{"formula": "YCu2 deposited on BP(001)", "xc": "ML-DFT-r2SCAN", "interface energy E_int [J/m^2]": 0.0}
{"formula": "Pt3Si deposited on In2AsP(110)", "xc": "ML-DFT-r2SCAN", "interface energy E_int [J/m^2]": 0.4}
{"formula": "TiGa3 deposited on Ga2AsSb(001)", "xc": "ML-DFT-r2SCAN", "interface energy E_int [J/m^2]": 1.0}
{"formula": "HfSi2 on Ga2AsSb(110)", "xc": "ML-DFT-r2SCAN", "interface energy E_int [J/m^2]": 0.7}
{"formula": "Er3Si5 deposited on F-terminated diamond(110)", "xc": "ML-DFT-r2SCAN", "interface energy E_int [J/m^2]": -4.4}
{"formula": "CaSi2 deposited on ZnO(0001)", "xc": "ML-DFT-r2SCAN", "interface energy E_int [J/m^2]": -4.2}
{"formula": "CuTe on AlSb(001)", "xc": "ML-DFT-r2SCAN", "interface energy E_int [J/m^2]": 0.3}
{"formula": "CaPb3 deposited on β-Ga2O3(100)", "xc": "ML-DFT-r2SCAN", "interface energy E_int [J/m^2]": -1.6}
{"formula": "VNi2 deposited on Si(111)", "xc": "ML-DFT-r2SCAN", "interface energy E_int [J/m^2]": -0.4}
{"formula": "PdSn4 on InGaAs2(001)", "xc": "ML-DFT-r2SCAN", "interface energy E_int [J/m^2]": 0.6}
{"formula": "CuAl deposited on BP(110)", "xc": "ML-DFT-r2SCAN", "interface energy E_int [J/m^2]": 1.8}
{"formula": "ScB12 deposited on InP(110)", "xc": "ML-DFT-r2SCAN", "interface energy E_int [J/m^2]": 1.6}
{"formula": "WNi4 deposited on BP(001)", "xc": "ML-DFT-r2SCAN", "interface energy E_int [J/m^2]": 1.1}
{"formula": "Mn5Si3 deposited on Si(111)", "xc": "ML-DFT-r2SCAN", "interface energy E_int [J/m^2]": 2.4}
{"formula": "YRh5 deposited on β-Ga2O3(010)", "xc": "ML-DFT-r2SCAN", "interface energy E_int [J/m^2]": 0.2}
{"formula": "Zr2Cu on AlGaSb2(001)", "xc": "ML-DFT-r2SCAN", "interface energy E_int [J/m^2]": -0.3}
{"formula": "RhIn deposited on AlGaN2(0001)", "xc": "ML-DFT-r2SCAN", "interface energy E_int [J/m^2]": 1.7}
{"formula": "PdTe on GaN(000-1)", "xc": "ML-DFT-r2SCAN", "interface energy E_int [J/m^2]": 1.4}
{"formula": "ScCo deposited on diamond(001)", "xc": "ML-DFT-r2SCAN", "interface energy E_int [J/m^2]": 3.0}
{"formula": "Ni3B on Si(111)", "xc": "ML-DFT-r2SCAN", "interface energy E_int [J/m^2]": -0.1}
{"formula": "NiSb deposited on BP(001)", "xc": "ML-DFT-r2SCAN", "interface energy E_int [J/m^2]": 1.1}
{"formula": "NbC deposited on AlAs(110)", "xc": "ML-DFT-r2SCAN", "interface energy E_int [J/m^2]": 1.0}
{"formula": "ZrTe3 on 4H-SiC(0001)", "xc": "ML-DFT-r2SCAN", "interface energy E_int [J/m^2]": 1.5}
{"formula": "LaCu2 on In2AsP(110)", "xc": "ML-DFT-r2SCAN", "interface energy E_int [J/m^2]": -1.3}